ML estimates for materials that may not exist

With ML-r2SCAN meta-GGA, we obtain for Ti2Si (I4/mmm) a ħω_p of 3.24 eV.